Throughout this document, values are a machine-learned model's estimates of what the named functional would produce, not calculations or measurements. Some random noise has been added.

Q: What is the surrogate HSE06 pairing energy for neutral defects (positive if bound) for a Cd–Se defect pair (Cd_Si–Se_O) in zircon (ZrSiO4)? A: about 3.29 eV.
This section concerns the indium(101)/B-ended tantalum diboride (0001) junction incorporating 13.5 Al atoms per square nanometre (remark: this method has passed no lab check, and failed one on pairs that react), whose interfacial work of separation (both surfaces relaxed, impurity retained by the one that binds it more strongly) in surrogate r2SCAN+rVV10 is 1.66 J m-2.
Based on surrogate r2SCAN, the best-site segregation energy for an extra Zr atom between lattice sites at the IrGa (relaxed from COD 1523837)/silicon(111) interface (remark: an idealized interface) is estimated at about -2.59 eV.
Surrogate r2SCAN | nickel germanide (210) covered first with Mg impurities at 1.2e15 cm⁻² and then with titanium nitride (001) (remark: not checked against measurements) | relaxed film-substrate work of separation | about 1.1 J m-2
Here the segregation energy (energy change on moving the dopant from inside the semiconductor to its most stable interface site) for Ru2Si on germanium(110) with B at a site normally held by Ge at the interface (remark: an idealized interface) is given by surrogate r2SCAN as about -0.3 eV.
The value we adopt for the surrogate r2SCAN segregation energy (minimum dopant energy over interface sites minus its energy within the semiconductor) of substitutional Mg at the boundary between SiGe(001) and a film of niobium disilicide (remark: an idealized interface) is -2.3 eV.
Checked the surrogate HSE06 binding energy for neutral pair from neutral constituents (energy released on pairing) for C_i-Fe_i in Si-I and got 1.6 eV.
For reference, the surrogate r2SCAN+rVV10 relaxed separation energy per unit area for indium(101) on hafnium nitride (001) with B at an areal density of 12.5 nm^-2 between them (remark: this method has passed no lab check, and failed one on pairs that react) is 2.0 J m-2.
